Q: What does an ML model of a dielectric-dependent hybrid + spin-orbit coupling give for KTaO3/AgNbO3 on K0.5Na0.5TaO3(001) (remark: this method failed a lab check)?
A: The hole barrier from the first layer into the second is -0.97 eV.

Task: estimate the ML model of a dielectric-dependent hybrid + spin-orbit coupling result for the K<sub>0.5</sub>Na<sub>0.5</sub>Ta<sub>0.75</sub>Sb<sub>0.25</sub>O<sub>3</sub>/PbTiO<sub>3</sub> heterojunction on a (001) SrTiO<sub>3</sub> substrate (remark: this method failed a lab check).
Answer: hole barrier from the first layer into the second -1.64 eV

Q: What does an ML model of a dielectric-dependent hybrid + spin-orbit coupling give for the β-Al<sub>0.5</sub>In<sub>0.25</sub>Ga<sub>1.25</sub>O<sub>3</sub>/β-AlGaO<sub>3</sub> heterojunction on a (001) β-Al<sub>0.5</sub>Ga<sub>1.5</sub>O<sub>3</sub> substrate (remark: this method failed a lab check)?
A: The hole barrier from the first layer into the second is 0.21 eV.

Q: What does an ML model of a dielectric-dependent hybrid + spin-orbit coupling give for the BiGaO<sub>3</sub>/AgTaO<sub>3</sub> heterojunction on a (001) Ba<sub>0.5</sub>Sr<sub>0.5</sub>Zr<sub>0.25</sub>Ti<sub>0.75</sub>O<sub>3</sub> substrate (remark: this method failed a lab check)?
A: The hole barrier from the first layer into the second is 0.24 eV.

Task: estimate the ML model of a dielectric-dependent hybrid + spin-orbit coupling result for the PbTi<sub>0.5</sub>Sn<sub>0.5</sub>O<sub>3</sub>/BaTi<sub>0.5</sub>Zr<sub>0.5</sub>O<sub>3</sub> heterojunction on a (001) KNbO<sub>3</sub> substrate (remark: this method failed a lab check).
Answer: hole barrier from the first layer into the second 0.90 eV

Task: estimate the ML model of a dielectric-dependent hybrid + spin-orbit coupling result for the β-Al<sub>0.25</sub>In<sub>0.25</sub>Ga<sub>1.5</sub>O<sub>3</sub>/β-Al<sub>1.5</sub>In<sub>0.25</sub>Ga<sub>0.25</sub>O<sub>3</sub> heterojunction on a (−201) β-Al<sub>0.75</sub>Ga<sub>1.25</sub>O<sub>3</sub> substrate (remark: this method failed a lab check).
Answer: hole barrier from the first layer into the second 0.33 eV

Task: estimate the ML model of a dielectric-dependent hybrid + spin-orbit coupling result for LaGaO3/AgTaO3 on Sr0.5Pb0.5HfO3(001) (remark: this method failed a lab check).
Answer: hole barrier from the first layer into the second -0.52 eV

Task: estimate the ML model of a dielectric-dependent hybrid + spin-orbit coupling result for the PbHfO<sub>3</sub>/BaSn<sub>0.25</sub>Zr<sub>0.75</sub>O<sub>3</sub> heterojunction on a (001) BaZr<sub>0.75</sub>Sn<sub>0.25</sub>O<sub>3</sub> substrate (remark: this method failed a lab check).
Answer: hole barrier from the first layer into the second 1.01 eV

Q: What does an ML model of a dielectric-dependent hybrid + spin-orbit coupling give for the β-AlGa<sub>0.75</sub>In<sub>0.25</sub>O<sub>3</sub>/β-Al<sub>1.25</sub>In<sub>0.25</sub>Ga<sub>0.5</sub>O<sub>3</sub> heterojunction on a (−201) β-Ga<sub>2</sub>O<sub>3</sub> substrate (remark: this method failed a lab check)?
A: The hole barrier from the first layer into the second is 0.07 eV.

Q: What does an ML model of a dielectric-dependent hybrid + spin-orbit coupling give for the β-Al<sub>0.5</sub>In<sub>0.25</sub>Ga<sub>1.25</sub>O<sub>3</sub>/β-In<sub>0.25</sub>Al<sub>0.75</sub>GaO<sub>3</sub> heterojunction on a (001) β-Al<sub>0.5</sub>Ga<sub>1.5</sub>O<sub>3</sub> substrate (remark: this method failed a lab check)?
A: The hole barrier from the first layer into the second is 0.10 eV.

Q: What does an ML model of a dielectric-dependent hybrid + spin-orbit coupling give for the KNbO<sub>3</sub>/PbTiO<sub>3</sub> heterojunction on a (001) LaAl<sub>0.75</sub>In<sub>0.25</sub>O<sub>3</sub> substrate (remark: this method failed a lab check)?
A: The hole barrier from the first layer into the second is -1.24 eV.

Task: estimate the ML model of a dielectric-dependent hybrid + spin-orbit coupling result for PbZr0.25Sn0.75O3/LaScO3 on SrTiO3(001) (remark: this method failed a lab check).
Answer: hole barrier from the first layer into the second 0.58 eV

Task: estimate the ML model of a dielectric-dependent hybrid + spin-orbit coupling result for the PbHfO<sub>3</sub>/PbTiO<sub>3</sub> heterojunction on a (001) Ba<sub>0.5</sub>Sr<sub>0.5</sub>ZrO<sub>3</sub> substrate (remark: this method failed a lab check).
Answer: hole barrier from the first layer into the second -0.23 eV

Q: What does an ML model of a dielectric-dependent hybrid + spin-orbit coupling give for the PbZrO<sub>3</sub>/BaTiO<sub>3</sub> heterojunction on a (001) CaZrO<sub>3</sub> substrate (remark: this method failed a lab check)?
A: The hole barrier from the first layer into the second is 0.60 eV.

Task: estimate the ML model of a dielectric-dependent hybrid + spin-orbit coupling result for the Pb<sub>0.5</sub>Ca<sub>0.5</sub>HfO<sub>3</sub>/Ca<sub>0.5</sub>Ba<sub>0.5</sub>ZrO<sub>3</sub> heterojunction on a (001) KTaO<sub>3</sub> substrate (remark: this method failed a lab check).
Answer: hole barrier from the first layer into the second 1.53 eV

Task: estimate the ML model of a dielectric-dependent hybrid + spin-orbit coupling result for the LaSc<sub>0.25</sub>Ga<sub>0.75</sub>O<sub>3</sub>/SrSnO<sub>3</sub> heterojunction on a (001) BaSnO<sub>3</sub> substrate (remark: this method failed a lab check).
Answer: hole barrier from the first layer into the second 0.63 eV

Task: estimate the ML model of a dielectric-dependent hybrid + spin-orbit coupling result for the NaTaO<sub>3</sub>/Na<sub>0.5</sub>K<sub>0.5</sub>NbO<sub>3</sub> heterojunction on a (001) KTa<sub>0.25</sub>Nb<sub>0.75</sub>O<sub>3</sub> substrate (remark: this method failed a lab check).
Answer: hole barrier from the first layer into the second -0.22 eV

Q: What does an ML model of a dielectric-dependent hybrid + spin-orbit coupling give for BaZrO3/Na0.5Ag0.5TaO3 on PbHf0.75Ti0.25O3(001) (remark: this method failed a lab check)?
A: The hole barrier from the first layer into the second is -0.71 eV.

Q: What does an ML model of a dielectric-dependent hybrid + spin-orbit coupling give for K0.5Ag0.5NbO3/LaSc0.25Y0.75O3 on PbTiO3(001) (remark: this method failed a lab check)?
A: The hole barrier from the first layer into the second is 0.40 eV.

Q: What does an ML model of a dielectric-dependent hybrid + spin-orbit coupling give for the SrTi<sub>0.25</sub>Hf<sub>0.75</sub>O<sub>3</sub>/Ag<sub>0.5</sub>K<sub>0.5</sub>NbO<sub>3</sub> heterojunction on a (001) SrZrO<sub>3</sub> substrate (remark: this method failed a lab check)?
A: The hole barrier from the first layer into the second is -0.67 eV.

Task: estimate the ML model of a dielectric-dependent hybrid + spin-orbit coupling result for the Na<sub>0.5</sub>K<sub>0.5</sub>TaO<sub>3</sub>/AgTaO<sub>3</sub> heterojunction on a (001) LaAl<sub>0.75</sub>Sc<sub>0.25</sub>O<sub>3</sub> substrate (remark: this method failed a lab check).
Answer: hole barrier from the first layer into the second -0.98 eV

Q: What does an ML model of a dielectric-dependent hybrid + spin-orbit coupling give for Ba0.5Sr0.5Hf0.5Ti0.5O3/BaHf0.5Ti0.5O3 on KNb0.5Sb0.5O3(001) (remark: this method failed a lab check)?
A: The hole barrier from the first layer into the second is -0.02 eV.

Q: What does an ML model of a dielectric-dependent hybrid + spin-orbit coupling give for the CaZrO<sub>3</sub>/Pb<sub>0.5</sub>Ba<sub>0.5</sub>TiO<sub>3</sub> heterojunction on a (001) PbHfO<sub>3</sub> substrate (remark: this method failed a lab check)?
A: The hole barrier from the first layer into the second is -1.21 eV.

Q: What does an ML model of a dielectric-dependent hybrid + spin-orbit coupling give for the La<sub>0.5</sub>Y<sub>0.5</sub>Al<sub>0.5</sub>In<sub>0.5</sub>O<sub>3</sub>/LaY<sub>0.25</sub>Al<sub>0.75</sub>O<sub>3</sub> heterojunction on a (001) KTaO<sub>3</sub> substrate (remark: this method failed a lab check)?
A: The hole barrier from the first layer into the second is -0.24 eV.